Wherever a method is named below, the value is a machine-learned estimate of what it would give, not a calculation or measurement. Some random noise has been added.

Checked the ML-predicted HSE06 pair binding energy (energy of the isolated neutral defects minus that of the neutral pair) for interstitial Co and interstitial Ta on neighbouring sites in Y2O3 (Ia-3) and got 2.1 eV.
The ML-predicted HSE06 prediction for the pairing energy (isolated neutral defects minus neutral pair, positive if bound) of Co occupying one Ge site and the N_i defect in adjacent positions in the SiGe, ordered as zinc blende (the real alloy is random) lattice is 1.4 eV.
For reference, the ML-predicted r2SCAN+rVV10 relaxed separation work (lower of the values for leaving the impurity on the film or on the substrate) for B-ended aluminium diboride-type VB2(0001) covered first with O at 1/2 monolayer coverage and then with Al3Sc(111) (remark: this method has passed no lab check, and failed one on pairs that react) is about 2.1 J/m².
For an extra Hf atom between lattice sites attached to a vacancy whose nearest neighbours include four Sb in Si (remark: all defects neutral), the ML-predicted HSE06 incremental interstitial binding energy is 1.3 eV.
Q: What is the ML-predicted HSE06 sequential binding energy (energy with which the preformed neutral cluster holds one further neutral interstitial) for the defect in Si made by adding interstitial Co to a dopant-vacancy complex of composition Se4V? A: 0.2 eV.
The ML-predicted HSE06 prediction for the defect-pair binding energy of B substituting for W in the first coordination shell of Si occupying one Se site in monolayer WSe2 (remark: all defects neutral) is about 2.01 eV.
The ML-predicted r2SCAN result for the energy of segregation (dopant at the optimal interface site minus dopant in the semiconductor) of one Ti atom in an interstitial position at the interface of Si(001) with an overlayer of Ni3Ge (Cu3Au type) (remark: an idealized interface) is about -1.82 eV.
What does ML-predicted HSE06 give for the incremental binding energy (separate cluster and interstitial minus the combined complex, all neutral) of silicon containing an extra Na atom between lattice sites attached to a dopant-vacancy complex of composition Ga3V? 2.2 eV.
As for interstitial Fe placed at the Sc3Si5-on-Si(001) interface (remark: an idealized interface), the bulk-to-interface transfer energy (dopant energy at the best interface site minus that in the semiconductor) with ML-predicted r2SCAN comes out at -1.8 eV.
